Estimates, from a fitted model

# ML-estimated highest optical phonon frequency [cm-1]; ML-estimated thermal conductivity κ [W/(m K)]
Sr2CaCrS6 = 440 1.21
GeO4RbSc = 850 2.61
HBrO2 = 2200 1.93
HfCuO4 = 770 5.3
CaCu2SCO3 = 1500 1.29
Pr2SiSe5 = 420 0.95
Ba2MgSO6 = 960 3.00
CsHoH4 = 1400 2.16
Ca6Ge2O11Y6 = 540 2.56
LaC6N9 = 2400 4.86
Na2PdSnS4 (I-42m, No. 121) = 370 1.58
Ge0.95Se0.85S0.15 = 280 1.32